Machine-learning estimates for materials that may not exist:

Compound & Symmetry & Method & Cohesive energy including spin-orbit coupling [eV per atom] \\
\hline
AgNiHf2Pt & P21/m & ML-DFT-r2SCAN & 5.5 \\